Rough figures, taken from calculations and perturbed at random

## monoclinic HfO2, complex of Ca at a Hf site and interstitial Cu
approximate HSE06 results
ε(+1/0) − E_V: 1.01 eV

## TiN [Fm-3m], C migration by the interstitial mechanism, rock-salt
approximate r2SCAN results
migration enthalpy (in all three dimensions): 1.59 eV

## monoclinic ZrO2, nearest-neighbor pair of F on the O site and C replacing an O atom
approximate HSE06 results
neutral complex dissociation energy: 2.06 eV

## hexagonal La2O3, Y on La's site next to a vacancy of La
approximate HSE06 results
remark: the host may rearrange around Y_La–v_La(0); the host may rearrange around Y_La–v_La(-1)
E(0/-1) − E_VBM: 0.98 eV

## Si [Fd-3m], interstitial N in the +1 charge state, diamond-cubic
approximate r2SCAN results
remark: The lowest form's or the saddle's largest moves, in the smaller cell and then in HSE06, add up to over 0.8 Å, so HSE06's value is less sure
energy barrier for diffusion (excluding formation) (along [0 1 1]): 1.05 eV

## wurtzite GaN, Al_Ga substitution paired with an As_N substitution
approximate HSE06 results
fixed-charge binding energy for Al_Ga(0) + As_N(+1) → Al_Ga–As_N(+1): 0.02 eV

## HfZrO4 [Pc], first-neighbour pair formed by Y at a site normally held by Zr and one Al atom in place of a host Hf atom, an ordered alloy
approximate HSE06 results
defect-pair binding energy for Al_Hf(-1) + Y_Zr(-1) → Al_Hf–Y_Zr(-2): -0.24 eV

## wurtzite AlN, nearest-neighbor pair of a Zr_Al substitution and Hf on the Al site
approximate HSE06 results
thermodynamic charge transition level (+1/0) from the valence band: 3.79 eV

## GaAs [F-43m], H in interstitial configuration in the +1 charge state, zinc-blende
approximate r2SCAN results
energy barrier for diffusion (excluding formation) (in all three dimensions): 0.75 eV

## YOF [R-3m], migration of interstitial Ti, rhombohedral, charge +4
approximate r2SCAN results
remark: r2SCAN's barrier changed by +0.55 eV from the smaller supercell to the larger, so it may not be converged in the cell's size; In r2SCAN a form with the displaced host atom further from the guest, or the host further rearranged, lies up to 0.8 eV below the lowest compact form; In r2SCAN the search met a form with two or more host atoms on other elements' sites, 3.5 eV under the path's top; The r2SCAN search in 96 sites also met a path whose top is at only about 2.0 eV
migration energy (within the (0 0 1) plane): 2.75 eV

## 4H-SiC, Mg_Si-N_C pair
approximate HSE06 results
fixed-charge binding energy (q = -1): 1.91 eV

## cubic diamond (C), Al_C-C_i pair
approximate HSE06 results
remark: Al_C–C_i(+2) has rearranged away from the named sites
CBM-referenced depth of ε(+2/0): 4.1 eV

## β-Si3N4, C on Si's site next to Ge on Si's site
approximate HSE06 results
remark: the host may rearrange around C_Si–Ge_Si(-4); some electrons of C_Si–Ge_Si(-4) may be the host's own; C_Si–Ge_Si(-4) may not be converged; C_Si(-4) can rearrange into a lower defect; some electrons of C_Si(-4) may be the host's own; C_Si(-4) may not be converged
binding energy when E_F lies at the conduction band's bottom: -1.14 eV

## anatase TiO2, F_O substitution paired with Nb on the Ti site
approximate HSE06 results
binding energy for E_F pinned at mid-gap: -0.15 eV

## bixbyite In2O3, Sn on In's site next to Sn on In's site
approximate HSE06 results
complex binding energy for total charge +2: -0.12 eV

## α-Al2O3, Ge on Al's site next to Si on Al's site
approximate HSE06 results
remark: some electrons of Ge_Al(-3) may be the host's own; some electrons of Si_Al(-3) may be the host's own
binding energy at E_F = the conduction band's bottom: 0.1 eV

## Ge [Fd-3m], Au(i) in the +1 charge state, diamond-cubic
approximate r2SCAN results
migration energy (in all three dimensions): 0.21 eV

## SiO2, C in interstitial configuration with charge 0, α-quartz
approximate r2SCAN results
remark: The r2SCAN search in 72 sites also met a path whose top is at only about 2.5 eV; The lowest form's or the saddle's largest moves, in the smaller cell and then in HSE06, add up to over 0.8 Å, so HSE06's value is less sure
migration barrier (in all three dimensions): 3.12 eV

## bulk 2H-MoS2, P_S-P_S pair
approximate HSE06 results
remark: P_S–P_S(-2) has its parts in two layers
binding energy for E_F pinned at the conduction band's bottom: -0.12 eV

## SiGe, interstitial Ar atom with charge 0, ordered zinc-blende
approximate r2SCAN results
rate-limiting migration barrier (in all three dimensions): 1 eV

## zinc-blende CdTe, +1 state of N interstitial, unpaired electrons: 2
approximate r2SCAN results
long-range migration barrier (in all three dimensions): 1.14 eV

## bcc Mo, Zn on the Mo site paired with a Mo vacancy
approximate r2SCAN results
hopping barrier for long-range diffusion (in all three dimensions): 0.99 eV

## Ga2O3 [C2/m], F_O–V_O pair [+1], β-phase
approximate r2SCAN results
migration energy (along [0 1 0]): 3.3 eV

## rhombohedral perovskite LaAlO3, Hf on Al's site next to N on O's site
approximate HSE06 results
binding energy with pair and constituents neutral: 3.82 eV

## bulk 2H-WSe2, Pt interstitial in charge state 0
approximate HSE06 results
hopping barrier for long-range diffusion (within the (0 0 1) plane): 1.08 eV

## YF3, He_int [0], orthorhombic
approximate r2SCAN results
migration barrier (along [0 1 0]): 0.62 eV

## CuAu-I ordered InGaAs2, Si on In's site next to Te on As's site, an ordered alloy
approximate HSE06 results
neutral binding energy: 0.14 eV

## cubic BN, C-on-N substitution next to one S atom in place of a host N atom
approximate HSE06 results
binding energy (positive if they attract) (Fermi level at the conduction band's bottom): 0.82 eV

## InGaZnO4, Fe_i in charge state +2, ordered crystalline, unpaired electrons: 4
approximate r2SCAN results
migration barrier (along [0 1 0]): 1.35 eV

## rhombohedral LiTaO3, +4 state of Zr(i)
approximate r2SCAN results
remark: The r2SCAN search in the smaller supercell gave a path whose top lies 0.2 eV above this path's highest saddle in that same cell; In r2SCAN the search met a form with two or more host atoms on other elements' sites, 1.7 eV under the path's top
kinetic barrier to long-range diffusion (in all three dimensions): 4.51 eV

## cuprite Cu2O, Mg_Cu-Na_Cu pair
approximate HSE06 results
remark: the host may rearrange around Mg_Cu–Na_Cu(-1); the host may rearrange around Mg_Cu(-1)
complex binding energy with E_F at the conduction band's bottom: 0.69 eV

## rutile SnO2 [P42/mnm], In on Sn's site next to N on O's site
approximate HSE06 results
remark: In_Sn–N_O(+4) may not be converged
position of the +4/+3 level above the VBM: 1.26 eV